ML estimates for real and hypothetical materials (not calculations).

ML-DFT-r2SCAN run on ScInTe [P4/nmm] finished: resistivity at 300 K = 56 μΩ cm
ML-DFT-r2SCAN run on Ca₃Ni₂TiIn₃O₁₅ [Cc] finished: formation energy = -2.04 eV/atom
ML-DFT-r2SCAN run on Ta [Im3̄m], magnesium dissolved at low concentration finished: heat of solution from its element = 1.17 eV
ML-DFT-r2SCAN run on Fr₂ThO₃ [Cmc2₁] finished: hole mass = 3.02 m_e
ML-DFT-r2SCAN run on CaHfWO₆ [P3̄1c], for T = 300 K finished: isotopically pure lattice thermal conductivity = 4.3 W/(m K)
ML-r2SCAN+rVV10 with HSE06 band edges run on Fm-3m Cu(111) on Cmce BaB2Se6(001) (remark: this method failed a lab check) finished: electron barrier = 1.14 eV
ML-r2SCAN+rVV10 with HSE06 band edges run on Zr(0001)/SrO(001) finished: electron barrier = 0.69 eV
ML-r2SCAN+rVV10 run on H₁₁C₈NCl₂O₃ [P1̄] finished: bulk modulus = 13.9 GPa
ML-DFT-HSE06 run on Cu₂GaAlTe₄ [I4̄], Ga-site Mg (MgGa) (remark: further charges may be stable) finished: transition level above valence band (0/-1) = 0.03 eV
ML-B3LYP run on KAsO₃ [R3̄c] finished: electronic permittivity = 2.54
ML-DFT-HSE06 run on Ca₄Sb₂O [I4/mmm], Sb-site Se (SeSb) (remark: further charges may be stable) finished: transition level above valence band (+1/0) = 1.56 eV
ML-DFT-r2SCAN run on Hf₆Sc₃Ti₆Pt₃N₇ [P3̄m1] finished: plasma frequency = 2.65 eV
ML-DFT-r2SCAN run on OCu₃Be₄ [Im3̄m] finished: shear modulus = 84 GPa
ML-DFT-r2SCAN run on NaAgBa₂Br₆(110) surface [Pa3̄] finished: surface energy = 0.26 J/m2
ML-r2SCAN+rVV10 run on GeTeO₄(001) surface [P2₁/m] finished: surface energy = 0.35 J/m2
ML-r2SCAN+rVV10 with HSE06 band edges run on trigonal Co₂AlSi₂(011̄1)/tetragonal Cu₂HgSiTe₄(001) contact (remark: this method failed a lab check) finished: electron barrier = 0.17 eV
ML-DFT-r2SCAN run on TiH2 on c-BN(110) finished: interface energy = 2.62 J/m²
an ML model of a dielectric-dependent hybrid + spin-orbit coupling run on interface of LaGaO₃ with SrSn₀.₂₅Hf₀.₇₅O₃ grown on Ba₀.₅Sr₀.₅TiO₃(001) (remark: this method failed a lab check) finished: electron barrier from the first layer into the second = 0.66 eV
ML-r2SCAN with HSE06 band edges run on CuGa₂AsS₂ [I4̄m2], Ga-site Mg (MgGa), defect formation energy minimized over growth conditions (remark: further charges may be stable) finished: formation energy with Fermi level in mid gap = 0.83 eV
ML-r2SCAN+rVV10 run on Si₀.₂₄₁C₀.₇₅₉:H glass (13 at.% H, 1.998 g/cm3) (remark: a learned potential made the glass) finished: Young's modulus = 136 GPa
ML-r2SCAN+rVV10 run on tetragonal TiAl₃(001)/rock-salt ThP(100) interface (remark: this method failed a lab check) finished: work of separation = 2.12 J/m²
ML-DFT-r2SCAN run on CdSiO₃ [C2/c], Si–Cd antisite pair, charge: 0 finished: energy to exchange two nearby atoms = 3.88 eV
ML-DFT-PBEsol run on Ca₂Y₆Mn₂CrGe₃ [C2/m] finished: shear modulus = 33.6 GPa
ML-DFT-r2SCAN run on LiZnGaN₂ [P6₃mc] finished: electron effective mass = 0.171 m_e